The (100) surface of ZrAl2 (Pa-3) was studied in ML-r²SCAN+rVV10, where its work function equals 4.08 eV. Mg3In2H3O5F5 (#166) was studied in ML-r²SCAN+rVV10, where its hole mass equals 5.5 m_e. Ta3V2Ga3 (P63/mcm) was studied in ML-DFT-r2SCAN, where its resistivity at 300 K equals 84 μΩ cm. Within ML-r²SCAN with HSE06 band edges, the interface between Y5Si3 and α-Ga2O3(11-20) (remark: this method failed a lab check) is found to have an electron barrier of 0.22 eV.